Formula & Space group & Method & Electronic contribution to the dielectric constant \\
\hline
tetragonal PrNpGa$_2$S$_6$ & P4$_1$ & ML-HSE06 & 6.07 \\
trigonal La$_2$Y$_2$O$_5$(O$_2$) & P$\bar{3}$m1 & ML-r2SCAN & 4.21 \\